At the ML model of the study of a defect (r2SCAN+rVV10, against HSE06's band edges) level, the silver interstitial (Ag$_{\mathrm{i}}$) in Be1 Hg4 Se5 [#82] (remark: further charges may be stable) shows a ΔE$_{f}$ of the defect at midgap under optimal growth conditions for its formation of 0.31 eV. According to ML-r2SCAN+rVV10, bilayer LuOI (remark: this method failed a lab check) has a work of separation W$_{sep}$ of 0.265 J m-2. According to ML-r2SCAN, the (111) surface of Zr6Pd5Au [C2/m] has a work function φ of 3.63 eV. At the ML-r2SCAN with HSE06's shift level, amorphous Ca47C34Al19 oxide (remark: a learned potential made the glass; this method failed a lab check) shows a predicted optical band gap E$_{g}$ from the Tauc plot of 6.07 eV.